BaYAgTe3 (Cmcm), Sr-for-Ag substitution, defect formation energy minimized over growth conditions by ML-r2SCAN+rVV10 with HSE06 band edges (remark: further charges may be stable) => formation energy with the Fermi level at midgap 2.67 eV
Ta3Si (Pm-3n), (221) surface by ML-r2SCAN meta-GGA => work function Φ 3.90 eV
Sn2SeS (P21/m) by ML-r2SCAN+rVV10 => average LTC at 300 K excluding isotope scattering, from r2SCAN Boltzmann transport calculations 1.86 W m-1 K-1
non-crystalline Y2O3–ZrO2–SiO2 (51.5 mol% Y2O3, 39.4 mol% ZrO2, 9.1 mol% SiO2) by ML-r2SCAN with HSE06's shift (remark: a learned potential made the glass; this method failed a lab check) => predicted optical gap E_opt from Tauc extrapolation 5.35 eV
Ca6Al2Cu3Pt4 (I4/mmm) by ML-r2SCAN meta-GGA => bulk resistivity at room temperature 22.2 μΩ-cm
LaNi2Ge2(103) slab (I4/mmm) by ML-RPBE => ΔE_S (RPBE) -1.51 eV
Fm-3m CsH(100) on Pmn21 Cu3PSe4(010) by ML-r2SCAN+rVV10 with HSE06 band edges => hole barrier from CsH into Cu3PSe4 0.52 eV
La3LiGeSe7 (P63), missing Li atom by ML-r2SCAN+rVV10 with HSE06 band edges (remark: further charges may be stable) => (0/−1) defect level above the top of the valence band 0.30 eV
Co2CrAu (Pmmm), Co and Cr on each other's sites, charge: 0 by ML-r2SCAN meta-GGA => formation energy of a pair of neighbouring anti-site defects -0.03 eV
Cs2CaO2 (I4/mmm) by ML-r2SCAN+rVV10 => G 9.6 GPa
alumina with a triiron silicide overlayer by ML-r2SCAN meta-GGA (remark: a learned potential made the glass) => unrelaxed W_sep 1.41 J/m2
non-crystalline Ti51In36Se13 by ML-r2SCAN with HSE06's shift (remark: a learned potential made the glass; this method failed a lab check) => predicted optical gap E_opt from Tauc extrapolation 2.17 eV